Surrogate-model predictions

formula, method, remark, result
CuAu(101) on YTaO4(−111) (M′-fergusonite structure), estimated r2SCAN+rVV10, this method failed a lab check: a work of adhesion's change between two substrates, reversible work per unit area to separate the interface into two free surfaces 0.76 J m-2
film of CsF(100) on BeS(100), estimated r2SCAN+rVV10, -, work per unit area to separate the interface into two free surfaces 1 J m-2
Ga(010) on TaSi2(11−21) (C40 structure), estimated r2SCAN+rVV10, "this method has passed no lab check, and failed one on pairs that react", reversible work per unit area to separate the interface into two free surfaces 2.2 J m-2
film of NaO(10-10) on Zn2SnO4(010) [spinel (110)], estimated r2SCAN+rVV10, -, work per unit area to separate the interface into two free surfaces 1.8 J m-2
film of TaAs(101) on LaSn3(111), estimated r2SCAN+rVV10, -, work per unit area to separate the interface into two free surfaces 1.96 J m-2
film of V(110) on Y3Al5O12(110), estimated r2SCAN+rVV10, this method failed a lab check: work of separation, work per unit area to separate the interface into two free surfaces 2.37 J m-2
film of TaP(101) on Mo3Si(111), estimated r2SCAN+rVV10, -, work per unit area to separate the interface into two free surfaces 3.97 J m-2
film of RuAl(100) on Ba3GeO(010), estimated r2SCAN+rVV10, this method failed a lab check: work of separation, work per unit area to separate the interface into two free surfaces 1.59 J m-2
R-3m PtCoO2(0001) on Fm-3m CoSi2(111), estimated r2SCAN+rVV10, -, work per unit area to separate the interface into two free surfaces 5.56 J m-2
film of CoPt(101) on La2Si2O7(011), estimated r2SCAN+rVV10, this method failed a lab check: work of separation, work per unit area to separate the interface into two free surfaces 0.69 J m-2
film of MgAu(110) on Bi2SiO5(100), estimated r2SCAN+rVV10, this method failed a lab check: work of separation, work per unit area to separate the interface into two free surfaces 1.72 J m-2
film of YRh2(100) on Ta5N6(10-10), estimated r2SCAN+rVV10, -, work per unit area to separate the interface into two free surfaces 4.1 J m-2
Pm-3n Nb3Ge(100) on Pm-3m Cu3Au(110), estimated r2SCAN+rVV10, -, work per unit area to separate the interface into two free surfaces 3.81 J m-2
film of Ru2B3(10-10) on ScPtSb(110), estimated r2SCAN+rVV10, this method failed a lab check: work of separation, work per unit area to separate the interface into two free surfaces 2.67 J m-2
film of Co2Al9(001) on TaNi2(001), estimated r2SCAN+rVV10, -, work per unit area to separate the interface into two free surfaces 4.5 J m-2
film of MgPd(110) on GaAs(110), estimated r2SCAN+rVV10, this method failed a lab check: work of separation, work per unit area to separate the interface into two free surfaces 1.59 J m-2
P-3m1 NiTe2(0001) on Immm Ti3B4(001), estimated r2SCAN+rVV10, -, work per unit area to separate the interface into two free surfaces 2.31 J m-2
film of Sb2Te(0001) on SnTe(111), estimated r2SCAN+rVV10, this method failed a lab check: work of separation, work per unit area to separate the interface into two free surfaces 0.5 J m-2
film of Cu3Au(110) on TbHg(111), estimated r2SCAN+rVV10, -, work per unit area to separate the interface into two free surfaces 2.73 J m-2
film of Ta2AlC(0001) on Ti8C5(0001), estimated r2SCAN+rVV10, -, work per unit area to separate the interface into two free surfaces 6.29 J m-2
film of IrGe4(0001) on RbErO2(0001), estimated r2SCAN+rVV10, this method failed a lab check: work of separation, work per unit area to separate the interface into two free surfaces 0.46 J m-2
film of FeRh(110) on trigonal SiO2(10-11), estimated r2SCAN+rVV10, this method failed a lab check: work of separation, work per unit area to separate the interface into two free surfaces 2.08 J m-2
film of trigonal Pr2O3(0001) on SiC(111)A [F-43m], estimated r2SCAN+rVV10, -, work per unit area to separate the interface into two free surfaces 2.41 J m-2
film of CoSi(100) on MoB(001), estimated r2SCAN+rVV10, -, work per unit area to separate the interface into two free surfaces 4.01 J m-2